# Machine-learning estimates

ML-HSE predicts that a F-on-Te substitution in rhombohedral HgCdTeSe (No. 160) (remark: further charges may be stable) has a (+/0) donor level above the valence band of 0.37 eV.
ML-HSE predicts that a Ga-on-In substitution in tetragonal Ag₂InAlSe₄ (No. 82) (remark: further charges may be stable) has a (+/0) donor level above the valence band of 0.01 eV.
ML-HSE predicts that interstitial Tl in rhombohedral TlCd(CO₂)₃ (No. 146) (remark: further charges may be stable) has a (+/0) donor level above the valence band of 3.27 eV.
ML-DD-RSH-CAM predicts that a S-on-Sr antisite in orthorhombic CdSrS₂ (No. 33) (remark: further charges may be stable) has a (+/0) donor level above the valence band of 1.31 eV.
ML-HSE predicts that a Zr-on-Ba antisite in NASICON-type BaZr₄(PO₄)₆ (remark: further charges may be stable) has a (+/0) donor level above the valence band of 4.49 eV.
ML-HSE predicts that interstitial F in orthorhombic RbZrF₅ (No. 64) (remark: further charges may be stable) has a (+/0) donor level above the valence band of 1.13 eV.
ML-r2SCAN+rVV10 with HSE06 band edges gives interstitial Ga in InGa2AsSe3 (Pmm2) (remark: further charges may be stable) a (+/0) donor level above the valence band of 1.23 eV.
ML-HSE predicts that interstitial P in triclinic Be₄AsPHF (No. 2) (remark: further charges may be stable) has a (+/0) donor level above the valence band of 0.92 eV.
ML-HSE gives an Al-on-Mg substitution in rhombohedral MgPdO₃ (No. 161) (remark: further charges may be stable) a (+/0) donor level above the valence band of 1.96 eV.
ML-HSE predicts that a Fe-on-Te substitution in trigonal ordered ZnTe₀.₂₅Se₀.₇₅ (No. 143) (remark: further charges may be stable) has a (+/0) donor level above the valence band of 0.56 eV.
ML-HSE gives U on Hg's site in HgZn2Se3 (Cc) (remark: further charges may be stable) a (+/0) donor level above the valence band of 1.32 eV.
ML-HSE predicts that a Be-on-Cu antisite in monoclinic CuBeGaS₃ (No. 8) (remark: further charges may be stable) has a (+/0) donor level above the valence band of 2.32 eV.
ML-r2SCAN with HSE06 band edges predicts that an In-on-Ca substitution in rhombohedral CaAl₂O(BO₃)₂ (No. 167) (remark: further charges may be stable) has a (+/0) donor level above the valence band of 4.28 eV.
ML-HSE gives interstitial Hf in PbHfO3 (Pbam) (remark: further charges may be stable) a (+/0) donor level above the valence band of 3.52 eV.
ML-HSE predicts that a vanadium-on-Pt substitution in monoclinic PtSeO₃ (No. 12) (remark: further charges may be stable) has a (+/0) donor level above the valence band of 0.73 eV.
ML-r2SCAN with HSE06 band edges gives a Fe-on-Ta substitution in monoclinic SrAlTaO₅ (No. 15) (remark: further charges may be stable) a (+/0) donor level above the valence band of 0.99 eV.
ML-r2SCAN+rVV10 with HSE06 band edges predicts that a Ba-on-Hg substitution in monoclinic Ag₂HgSnTe₃S (No. 8) (remark: further charges may be stable) has a (+/0) donor level above the valence band of 0.05 eV.
ML-DD-RSH-CAM gives a Br-on-S substitution in rhombohedral P₂TeS₆ (No. 146) (remark: further charges may be stable) a (+/0) donor level above the valence band of 1.28 eV.
ML-r2SCAN+rVV10 with HSE06 band edges predicts that a Sm-on-Bi substitution in orthorhombic Cs₂Rb₄Th₃Bi₃Sb₃ (No. 36) (remark: further charges may be stable; 4f levels left out) has a (+/0) donor level above the valence band of 0.47 eV.
ML-DD-RSH-CAM gives interstitial Ba in orthorhombic BaYSnP₃ (No. 63) (remark: further charges may be stable) a (+/0) donor level above the valence band of 0.84 eV.
ML-DD-RSH-CAM gives a Cl-on-S substitution in orthorhombic CsSmSiS₄ (No. 19) (remark: further charges may be stable; 4f levels left out) a (+/0) donor level above the valence band of 3.68 eV.
ML-r2SCAN+rVV10 with HSE06 band edges gives interstitial P in Co2BPSe6 (R3) (remark: further charges may be stable) a (+/0) donor level above the valence band of 0.66 eV.
ML-DD-RSH-CAM predicts that a Nd-on-Zn substitution in cubic ordered Mg₀.₂₅Zn₀.₇₅S (No. 215) (remark: further charges may be stable; 4f levels left out) has a (+/0) donor level above the valence band of 4.01 eV.
ML-r2SCAN with HSE06 band edges predicts that a Cl-on-O substitution in rhombohedral AgGaO₂ (No. 166) (remark: further charges may be stable) has a (+/0) donor level above the valence band of 2.01 eV.